Estimates from a network trained on simulations.

Calculations on the (010) facet of monoclinic Sc₅Lu₆SiO₁₇N in Cm, No. 8 with ML-r²SCAN yield a surface formation energy of 1.42 J/m².